Machine-learning estimates, not calculations

P6_3/mmc Tm(0001) on R-3m BaSiF6(11-20); surrogate r²SCAN+rVV10 (remark: this method failed a lab check: work of separation); work of separation 1.17 J/m²
P-3m1 NiTe2(0001) on Pmmn Ag3Sn(100); surrogate r²SCAN+rVV10; work of separation 0.92 J/m²
Fm-3m HfB12(100) on Pnma NaMgF3(010); surrogate r²SCAN+rVV10 (remark: this method failed a lab check: work of separation); work of separation 1.11 J/m²
I4/mcm V5Si3(100) on Pnma Mg2SiO4(100); surrogate r²SCAN+rVV10 (remark: this method failed a lab check: work of separation); work of separation 1.45 J/m²